Estimated by a model fitted to DFT

* Fddd Ag2SO4(001) on Fm-3m Na2Te(111): estimated r2SCAN+rVV10 interface separation energy 0.7 J/m²
* Pm-3m TiRu(110) on Im-3m W(100): estimated r2SCAN+rVV10 interface separation energy 5.2 J/m²
* HoRh(110)/Pt2Ge3(100) stack: estimated r2SCAN+rVV10 interface separation energy 3 J/m²
* HoTl(100)/Cr3C(011) stack: estimated r2SCAN+rVV10 interface separation energy 3.8 J/m²
* Bi4Se3(0001)/LaCuO3(10-14) stack: estimated r2SCAN+rVV10 interface separation energy 0.9 J/m²
* Zr(10-11)/ZnF2(101) stack: estimated r2SCAN+rVV10 (remark: this method failed a lab check: work of separation) interface separation energy 3.1 J/m²
* PrH2(111)/PrCd(110) stack: estimated r2SCAN+rVV10 interface separation energy 1.3 J/m²
* tetragonal BaTiO3(210)/SnSe(100) [Pnma] stack: estimated r2SCAN+rVV10 interface separation energy 0.8 J/m²
* P4/mmm PdHg(101) on Cmcm Ta3N5(001): estimated r2SCAN+rVV10 (remark: this method failed a lab check: work of separation) interface separation energy 1.3 J/m²
* ScB12(111)/Cu3Al(100) stack: estimated r2SCAN+rVV10 interface separation energy 4.1 J/m²
* Ti(10-11)/Ti2GaN(0001) stack: estimated r2SCAN+rVV10 interface separation energy 4.6 J/m²
* Zr(10-10)/NbB2(0001) stack: estimated r2SCAN+rVV10 interface separation energy 7.3 J/m²
* Cr(111)/CoF2(101) stack: estimated r2SCAN+rVV10 (remark: this method failed a lab check: work of separation) interface separation energy 1.6 J/m²
* Sr(111)–monazite-type LaPO4(001) interface: estimated r2SCAN+rVV10 (remark: this method failed a lab check: a work of adhesion's change between two substrates) work of interfacial separation per unit area 0.9 J/m²
* Fm-3m Co2MnSi(110) on I4/mmm Pt2Si(101): estimated r2SCAN+rVV10 interface separation energy 3.2 J/m²
* Sb(0001)/SrBi2Ta2O9(100) stack: estimated r2SCAN+rVV10 (remark: this method failed a lab check: work of separation) interface separation energy 0.4 J/m²
* Pt2Si3(10-10)/LaRh(010) stack: estimated r2SCAN+rVV10 interface separation energy 2.8 J/m²
* Pd(111)/AuSn(10-11) stack: estimated r2SCAN+rVV10 interface separation energy 3 J/m²
* Pnma HfSi(210) on Cmcm MgTi2O5(110): estimated r2SCAN+rVV10 (remark: this method failed a lab check: work of separation) interface separation energy 1.3 J/m²
* YB6(110)/SrIn2P2(10-10) stack: estimated r2SCAN+rVV10 (remark: this method failed a lab check: work of separation) interface separation energy 1.1 J/m²
* MoSi2(101)/LiRhO2(10-14) stack: estimated r2SCAN+rVV10 (remark: this method failed a lab check: work of separation) interface separation energy 2.6 J/m²
* TbZn(110)/PtSi(100) stack: estimated r2SCAN+rVV10 interface separation energy 3.1 J/m²
* Im-3m Li(100) on Pnma Ni2Ge(001): estimated r2SCAN+rVV10 interface separation energy 2.5 J/m²
* P63/mmc Hf(10-11) on Pm-3m ThTe(110): estimated r2SCAN+rVV10 interface separation energy 2.4 J/m²
* Be(0001) on TaSi2(11−21) (C40 structure): estimated r2SCAN+rVV10 (remark: this method has passed no lab check, and failed one on pairs that react) work of interfacial separation per unit area 2.7 J/m²
* TaSi2(0001)/Ni3Si(100) stack: estimated r2SCAN+rVV10 interface separation energy 5.6 J/m²
* P63/mmc Pt2B(10-10) on Cmc21 Ge2ON2(100): estimated r2SCAN+rVV10 (remark: this method failed a lab check: work of separation) interface separation energy 2.8 J/m²
* LaRu2(100)/ZrS2(0001) stack: estimated r2SCAN+rVV10 (remark: this method failed a lab check: work of separation) interface separation energy 1.7 J/m²
* Co2FeAl(110)/MgAl2O4(100) stack: estimated r2SCAN+rVV10 (remark: this method failed a lab check: work of separation) interface separation energy 1.5 J/m²
* Cu(111)/BP(110) stack: estimated r2SCAN+rVV10 (remark: this method failed a lab check: work of separation) interface separation energy 2.4 J/m²
* Pb(100)/Li2CeP2(0001) stack: estimated r2SCAN+rVV10 (remark: this method failed a lab check: work of separation) interface separation energy 0.6 J/m²
* K2SO4(001)/LaTaO4(001) stack: estimated r2SCAN+rVV10 interface separation energy 0.9 J/m²